Estimates from a network trained on simulations for possibly hypothetical materials

amorphous Zr93Ti7 oxide by ML-r²SCAN with HSE06's shift (remark: a learned potential made the glass; this method failed a lab check) -> predicted Tauc gap 4.66 eV
a-SnAlSiOx (Sn:Al:Si = 52:33:15) by ML-r²SCAN with HSE06's shift (remark: a learned potential made the glass; this method failed a lab check) -> predicted Tauc gap 3.16 eV
a-La-Si-O-N (cation ratio La:Si = 86:14, N/(N+O) = 0.49) by ML-r²SCAN with HSE06's shift (remark: a learned potential made the glass; this method failed a lab check) -> predicted Tauc gap 2.88 eV
a-BYZnOx (B:Y:Zn = 43:31:26) by ML-r²SCAN with HSE06's shift (remark: a learned potential made the glass; this method failed a lab check) -> predicted Tauc gap 5.12 eV
a-SrPSiOx (Sr:P:Si = 66:19:15) by ML-r²SCAN with HSE06's shift (remark: a learned potential made the glass; this method failed a lab check) -> predicted Tauc gap 5.40 eV
a-PbSiOx (Pb:Si = 82:18) by ML-r²SCAN with HSE06's shift (remark: a learned potential made the glass; this method failed a lab check) -> predicted Tauc gap 2.98 eV
a-Si-B-Ca-O-N (cation ratio Si:B:Ca = 83:9:8, N/(N+O) = 0.5) by ML-r²SCAN with HSE06's shift (remark: a learned potential made the glass; this method failed a lab check) -> predicted Tauc gap 5.07 eV
a-NbAlOx (Nb:Al = 83:17) by ML-r²SCAN with HSE06's shift (remark: a learned potential made the glass; this method failed a lab check) -> predicted Tauc gap 4.22 eV
amorphous Sb30Ti15Te29Se26 by ML-r²SCAN with HSE06's shift (remark: a learned potential made the glass; this method failed a lab check) -> predicted Tauc gap 1.04 eV
amorphous Hf71Mg29 oxide by ML-r²SCAN with HSE06's shift (remark: a learned potential made the glass; this method failed a lab check) -> predicted Tauc gap 5.59 eV
amorphous Hf55Si23La14Bi8 oxide by ML-r²SCAN with HSE06's shift (remark: a learned potential made the glass; this method failed a lab check) -> predicted Tauc gap 4.87 eV
a-Ta–Ge–As–P (20 at.% Ta, 12 at.% Ge, 46 at.% As and 22 at.% P) by ML-r²SCAN with HSE06's shift (remark: a learned potential made the glass; this method failed a lab check) -> predicted Tauc gap 1.60 eV
a-La-Al-B-Si-O-N (cation ratio La:Al:B:Si = 31:27:23:19, N/(N+O) = 0.37) by ML-r²SCAN with HSE06's shift (remark: a learned potential made the glass; this method failed a lab check) -> predicted Tauc gap 4.38 eV
a-TiNbTaOx (Ti:Nb:Ta = 57:28:15) by ML-r²SCAN with HSE06's shift (remark: a learned potential made the glass; this method failed a lab check) -> predicted Tauc gap 4.09 eV
a-Si-Sr-O-N (cation ratio Si:Sr = 75:25, N/(N+O) = 0.2) by ML-r²SCAN with HSE06's shift (remark: a learned potential made the glass; this method failed a lab check) -> predicted Tauc gap 5.52 eV
a-TaMgOx (Ta:Mg = 85:15) by ML-r²SCAN with HSE06's shift (remark: a learned potential made the glass; this method failed a lab check) -> predicted Tauc gap 4.71 eV
a-Al-Y-Si-O-N (cation ratio Al:Y:Si = 45:36:19, N/(N+O) = 0.31) by ML-r²SCAN with HSE06's shift (remark: a learned potential made the glass; this method failed a lab check) -> predicted Tauc gap 4.48 eV
amorphous As18Ag13Se69 by ML-r²SCAN with HSE06's shift (remark: a learned potential made the glass; this method failed a lab check) -> predicted Tauc gap 1.02 eV
a-Ge–As–Te (7 at.% Ge, 31 at.% As and 62 at.% Te) by ML-r²SCAN with HSE06's shift (remark: a learned potential made the glass; this method failed a lab check) -> predicted Tauc gap 0.68 eV
a-SiAlZrOx (Si:Al:Zr = 77:15:8) by ML-r²SCAN with HSE06's shift (remark: a learned potential made the glass; this method failed a lab check) -> predicted Tauc gap 5.98 eV
a-TeMgBiOx (Te:Mg:Bi = 44:32:24) by ML-r²SCAN with HSE06's shift (remark: a learned potential made the glass; this method failed a lab check) -> predicted Tauc gap 3.72 eV
a-Si-Zn-Zr-O-N (cation ratio Si:Zn:Zr = 65:23:12, N/(N+O) = 0.35) by ML-r²SCAN with HSE06's shift (remark: a learned potential made the glass; this method failed a lab check) -> predicted Tauc gap 4.03 eV
a-Si-Mg-O-N (cation ratio Si:Mg = 63:37, N/(N+O) = 0.69) by ML-r²SCAN with HSE06's shift (remark: a learned potential made the glass; this method failed a lab check) -> predicted Tauc gap 4.65 eV
amorphous Te67Zr33 oxide by ML-r²SCAN with HSE06's shift (remark: a learned potential made the glass; this method failed a lab check) -> predicted Tauc gap 3.74 eV